Rough figures, taken from calculations and perturbed at random

crystal; space group; case; theory; remark; result
La2O3; P-3m1; Mo_int, q = +6, hexagonal; approximate HSE06; -; migration energy (within the (0 0 1) plane) 1.86 eV
LaAlO3; -; interstitial P atoms carrying total charge -1, rhombohedral; approximate HSE06; r2SCAN's barrier changed by -0.32 eV from the smaller supercell to the larger, so it may not be converged in the cell's size; activation energy for migration (in all three dimensions) 0.75 eV
monoclinic HfO2; P21/c; Ti on Hf's site next to interstitial Li; approximate HSE06; -; ε(+1/0) referenced to the valence band edge 3.36 eV
Ti; P63/mmc; H migration by the interstitial mechanism, hcp; approximate r2SCAN; -; migration energy (in all three dimensions) 0.28 eV
SnO; P4/nmm; +1 state of Cu(i), tetragonal; approximate r2SCAN; -; hopping barrier for long-range diffusion (within the (0 0 1) plane) 0.71 eV
wurtzite AlN; -; Ga_Al substitutional defect immediately neighbouring Ti occupying one Al site; approximate HSE06; -; binding energy of the complex formed via Ga_Al(0) + Ti_Al(-1) → Ga_Al–Ti_Al(-1) 0.11 eV
wurtzite GaN; -; Sc on Ga's site next to a vacancy of N; approximate HSE06; -; energy of the 0/-1 transition above the valence band top 2.77 eV
silicon; -; mobile interstitial In [+1]; approximate HSE06; -; energy barrier for diffusion (excluding formation) (in all three dimensions) 1.49 eV